PtRhGa₄Ca₂ [P2/m] by ML-r²SCAN → bulk modulus 76 GPa
Ga21WAuSe10 [R-3m] by ML-r2SCAN+rVV10 → bulk modulus 47.0 GPa
ZnAl2SnO6 [P-1] by ML-r2SCAN+rVV10 → bulk modulus 160 GPa
Ga₂IrRh [Fm-3m] by ML-r²SCAN → bulk modulus 228 GPa